Machine-learning estimates, not calculations

{"compound": "HfO2", "space_group": "Pca21", "system": "interstitial Cu next to interstitial Ni", "method": "ML-HSE06", "remark": "shallow levels aren't counted", "(6+/5+) CTL above the VBM [eV]": 0.59}